ML-r2SCAN predicts that a-SiO2-P2O5-SrO (molar ratio 79.5:13.6:6.8) (remark: a learned potential made the glass) has a static dielectric constant of 4.53.

ML-r2SCAN predicts that trigonal Ba3 Ge1 O5 (space group P3) has an energy of formation of -2.68 eV per atom.

an ML model of the study of adsorption in HSE06 (starting from r2SCAN's structures) gives a (1 3 0) slab of orthorhombic Ca5 Nd1 Ni1 (space group Cmcm) an adsorption energy of OH by HSE06 of -2.41 eV.

ML-r2SCAN+rVV10 gives the (101) surface of Cs12Ag5BiCuNb5Te24 (space group F222) a surface energy of 0.22 J/m².

ML-r2SCAN+rVV10 with HSE06 band edges gives monolayer HfS2 on Os(10-10) (remark: this method failed a lab check) an electron barrier of 0.56 eV.

ML-RPBE predicts that a (0 1 -1) slab of triclinic Al1 In1 O5 Sr2 (space group P-1) has an adsorption energy of CO by RPBE of -0.56 eV.

ML-r2SCAN predicts that a-TiO2-GeO2-Ta2O5 (molar ratio 67.7:26.5:5.8) (remark: a learned potential made the glass) has a static dielectric constant of 19.1.

ML-HSE06 predicts that rhombohedral F6 K1 Sb1 (space group R-3m) has an electronic permittivity of 1.91.

ML-r2SCAN gives the Ti3Ga/Si (001) interface an interface energy of 0.11 J/m².

ML-r2SCAN gives orthorhombic Nb2 Si6 W1 (space group C222) a plasma frequency of 2.66 eV.

ML-r2SCAN+rVV10 gives monoclinic Ge4 S2 Ta3 (space group C2/m) an energy of formation of -0.48 eV per atom.

ML-r2SCAN predicts that HfGa3 on AlN(0001) has an interface energy of 1.84 J/m².

ML-r2SCAN gives the Al2O3–crystalline Ta3TiN4 interface, interfacial oxygen 4.5 nm⁻² (remark: a learned potential made the glass; this method failed a lab check) an effective work function of 4.91 eV.

ML-r2SCAN gives triclinic C11H8Cl2N2O2 (space group P-1) an electronic permittivity by r2SCAN of 3.09.

ML-HSE06 gives monoclinic Ag5 Si2 V7 (space group Cc) an estimated band gap of 0.00 eV.

ML-r2SCAN predicts that the Hf5Ga3/InGaAs2 (001) interface has an interface energy of -0.11 J/m².